tetragonal TiH2(101)/half-Heusler YPtSb(110) contact by ML-r2SCAN+rVV10 with HSE06 band edges (remark: this method failed a lab check) => electron barrier 0.62 eV
La5Ni2 (space group C2/c), (010) surface by ML-DFT-r2SCAN => work function 2.67 eV
(Ti0.45Zr0.36Si0.19)O2 glass by ML-r2SCAN+rVV10 (remark: a learned potential made the glass) => density 4.17 g/cm³
Fm-3m Ag(100) on Pnma MoO3(100) by ML-r2SCAN+rVV10 with HSE06 band edges (remark: this method failed a lab check) => electron barrier 0.27 eV
PaSe3(001) slab (space group No. 11), from the bulk band edges by ML-r2SCAN+rVV10 => ionization energy 5.59 eV
Hg4La2Ac2Te5O5 (space group No. 15) by ML-DFT-r2SCAN => mean lattice thermal conductivity with one isotope of each element at 300 K by the Boltzmann equation in r2SCAN 0.93 W/(m K)
ScGa2Cl4 (space group No. 139) by ML-DFT-HSE06 => predicted band gap 0.68 eV
NbCuTi (space group No. 186) by ML-DFT-r2SCAN => bulk modulus 154 GPa
Co3SnGe2 (space group P6/mmm) by ML-DFT-r2SCAN => predicted band gap 0.00 eV
Pm-3m HfRu(110) on R-3m RbTmS2(0001) by ML-r2SCAN+rVV10 with HSE06 band edges (remark: this method failed a lab check; 4f levels left out) => electron barrier 2.95 eV
CaPt2 (space group C2/c), (111) surface, from the bulk band edges by ML-DFT-HSE06 => ionization energy 4.14 eV
scheelite-type sodium yttrium double molybdate (space group No. 82) by ML-DFT-r2SCAN => mean linear thermal expansion at 300 K 13.0 ppm/K
Fm-3m PaN(111) on F-43m BAs(110) by ML-r2SCAN+rVV10 (remark: this method failed a lab check) => work of separation 2.97 J/m²
Ag2Cr2O7 (silver bichromate) (space group No. 12) by ML-DFT-r2SCAN => predicted band gap 1.02 eV
Ge2Si2O7(131) slab (space group No. 5) by ML-DFT-r2SCAN => surface energy 0.92 J/m2
film of Sc3Si5 on Ge(110) by ML-DFT-r2SCAN => interface energy 0.25 J/m²
β-Al1.25In0.5Ga0.25O3/β-In0.25Ga1.75O3 on β-Al0.75In0.25GaO3(−201) by an ML model of a dielectric-dependent hybrid+SOC (remark: this method failed a lab check) => electron barrier from the first layer into the second -0.66 eV
film of LaRh3 on InP(100) by ML-r2SCAN with HSE06 band edges (remark: this method failed a lab check) => electron barrier 0.18 eV
BeRb2GeTe4 (space group No. 121), temperature: 300 by ML-DFT-r2SCAN => mean lattice thermal conductivity with one isotope of each element at 300 K by the Boltzmann equation in r2SCAN 1.33 W/(m K)
ordered Mg0.25Zn0.75Te (space group No. 16), antisite Zn on the Te sublattice, under the most favorable growth conditions for the defect by ML-r2SCAN+rVV10 with HSE06 band edges (remark: further charges may be stable) => formation energy with Fermi level in mid gap 2.80 eV
KNbO3/KTa0.5Sb0.5O3 on SrTiO3(001) by an ML model of a dielectric-dependent hybrid+SOC (remark: this method failed a lab check) => hole barrier from the first layer into the second 0.59 eV
Gd3SiON3H2 (space group No. 36), O monovacancy by ML-r2SCAN with HSE06 band edges (remark: further charges may be stable) => transition level above valence band (+1/0) 2.01 eV
PdY4TeS2 (space group No. 117) by ML-DFT-r2SCAN => energy of formation -1.68 eV/atom
Sn4Ru3Ir (space group No. 229) by ML-DFT-r2SCAN => bulk modulus 200 GPa
Ge-S-As-Se glass (35 at.% S, 20 at.% As and 4 at.% Se, balance Ge) by ML-r2SCAN+D3 (remark: a learned potential made the glass) => predicted gap without tail states 1.48 eV
ordered LiMg0.75Cd0.25CrF6 (space group No. 2) by ML-r2SCAN+U => mean electron mass 9.8 m_e
HoFeCa2PO3 (space group No. 129), Ho–Ca antisite pair, charge: 0 by ML-DFT-r2SCAN => energy to exchange two nearby atoms 0.77 eV
SrSnO3–Pb0.5Ba0.5SnO3 heterointerface, coherently strained to (001)-oriented NdScO3 by an ML model of a dielectric-dependent hybrid+SOC (remark: this method failed a lab check) => electron barrier from the first layer into the second -0.56 eV
Al0.8125In0.1875As–In0.5Al0.5As0.9375Sb0.0625 heterointerface, coherently strained to (110)-oriented GaAs by ML-HSE06+SOC (remark: this method failed a lab check) => electron barrier from the first layer into the second -0.14 eV
orthorhombic LaYO3(001)/cubic Gd2O3(110) interface by ML-r2SCAN+rVV10 with HSE06 band edges (remark: 4f levels left out) => valence offset (film less substrate) 0.27 eV
amorphous La0.6Nb0.4O1.9 on 4H-SiC by ML-r2SCAN with hybrid band edges (remark: a learned potential made the glass; this method failed a lab check) => electron barrier 0.01 eV
film of Nb3Sn on Si(111), with Mg segregation by ML-r2SCAN with HSE06 band edges (remark: this method failed a lab check) => electron barrier 0.32 eV